Approximate values: calculated results with some random noise added.

For reference, the approximate r2SCAN E(Si site, bulk Si0.5Ge0.5) − E(main interface site) for a substitutional P impurity (Ge or Si site) at the Si0.5Ge0.5-on-Si(110) interface (1.19×10¹⁴/cm²) (remark: the alloy is an ordered stand-in) is 0.1 eV.
Method: approximate r2SCAN; property: E(Ge site, 1st atomic layer of Ge) − E(main interface site); structure: substitutional Si on the Ge site at the GaAs/Ge(001) interface (1.55×10¹⁴/cm²); value: 0.0 eV.
Approximate r2SCAN predicts the ΔE vs. main interface site (Ga site, 3rd atomic layer of GaN) for Al_Ga or Al_In at the In0.25Ga0.75N/GaN(0001) interface (2.85×10¹⁴/cm²) to be about 0.1 eV.
For Sc in place of Ga or In at the interface of In0.25Ga0.75N on GaN(0001) (2.85×10¹⁴ per cm²) (remark: a nearly equal site gives another shift), we find the approximate HSE06 E(Ga site, 1st atomic layer of GaN) − E(main interface site) to be -0.01 eV.
In approximate HSE06, the energy on the As site in the fourth atomic layer of GaAs relative to the main interface site associated with Bi substituting for As at the In0.25Ga0.75As/GaAs(001) heterointerface (1.56×10¹⁴/cm²) is 0.0 eV.
Within approximate r2SCAN, the E(Ga site, 1st atomic layer of GaN) − E(main interface site) for Mn_Al or Mn_Ga at the AlN/GaN(0001) interface (2.85×10¹⁴/cm²) (remark: a nearly equal site gives another shift) comes to about 0.0 eV.
Result for B_Al or B_Ga at the Al0.5Ga0.5As/GaAs(001) interface (1.56×10¹⁴/cm²), approximate r2SCAN level, substitutional impurity energy on the gallium site in the second atomic plane of GaAs, referenced to the principal interface site: 0.02 eV.
The approximate HSE06 prediction for the E(Ga site, 1st atomic layer of In0.5Ga0.5P) − E(main interface site) of Cd_Ga or Cd_In at the In0.5Ga0.5P/GaAs(001) interface (1.56×10¹⁴/cm²) is about 0.01 eV.
If you need the substitutional impurity energy on the arsenic site in the second atomic plane of AlAs, referenced to the principal interface site for N substituting for As at the AlAs/GaAs(001) heterointerface (1.56×10¹⁴/cm²), approximate r2SCAN gives 0.04 eV.
Note that the approximate r2SCAN substitutional impurity energy on the gallium site in the second atomic plane of In0.25Ga0.75As, referenced to the principal interface site for Mn_Ga or Mn_In at the In0.25Ga0.75As/GaAs(001) interface (1.56×10¹⁴/cm²) is 0.08 eV.
